Predictions of a model fitted to DFT (not simulated directly)

When YOCl (2L) is calculated with ML-r2SCAN+rVV10 (remark: this method failed a lab check), the W_sep is 0.266 J/m².
We ran ML-r2SCAN+rVV10 on HfGeSe4 (2L) (remark: this method failed a lab check) and found that its W_sep is 0.310 J/m².
We ran ML-r2SCAN+rVV10 on V2SnTe4 (2L) (remark: this method failed a lab check) and found that its W_sep is 0.337 J/m².
We ran ML-r2SCAN+rVV10 on PbBi2S4 (2L) (remark: this method failed a lab check) and found that its W_sep is 0.280 J/m².